Estimates, from a fitted model

For each compound: ML-estimated thermal conductivity κ [W/(cm K)]; ML-estimated highest optical mode frequency [cm⁻¹]; ML-estimated enthalpy of formation [eV/at.]
DyF₈Li₂Y, 0.040 490 -4.0
LaCoSeO, 0.025 450 -2.1
Cs4CeCl8, 0.0069 260 -2.3
RbLuW2O8 [C2/c], 0.028 930 -2.7
O₆Sb₂Sr₃, 0.019 670 -2.5
BaCe₁.₈₅Eu₀.₁₅Te₄, 0.0075 170 -1.8
Zn₀.₉₆Be₀.₀₄Te, 0.073 310 -0.59
BiKTe₂, 0.0078 130 -0.61